Estimates, from a fitted model

# ML-estimated E_g [electronvolts]; ML-estimated heat of formation [eV/atom]
Mg₂SnSe₄ | 1.77 -1.01
Hg2Sn0.6Ti0.4O4 | 2.54 -1.32
Eu₃Al₆CdTe₁₃ | 1.84 -0.99
Zn₆S₅Br₂ | 2.90 -1.01
AgAlSnSe4 | 1.78 -0.60
TiNO | 1.67 -2.17
Cs₂Ge₃Sb₂S₁₀ | 2.52 -0.66
FeTe1.95S0.05 | 0.34 -0.19
Mg₃O₀.₀₆N₁.₉₄ | 3.03 -1.02
LaCrPd₂N₄O₁₅ | 2.17 -0.95
Al₂Pd₃Cl₁₂ | 2.16 -1.18
Al₁₂H₁₀MnO₂₄ | 5.48 -2.66
SmBa₃ScSe₆ | 1.81 -2.20
Sc₃Tl₃S₁₀ | 1.67 -1.18
Tl1.4K0.6TeS3 | 1.88 -0.39
Al₀.₅In₀.₅CuTe₂ | 1.45 -0.40
Mg2ZnP2 | 1.87 -0.69
Cs₂SnO₃ | 3.78 -1.87
Ba₃PrZnPO₄ | 1.92 -2.57
Gd0.8La0.2H2.9 | 2.35 -0.62
Cs₂AgBiBr₅.₉I₀.₁ | 2.16 -1.25
BS₀.₃Te₁.₇ | 1.16 -0.03
CoGaPO₅ | 4.20 -2.20
Cs₂FeAgBr₆ | 1.50 -1.27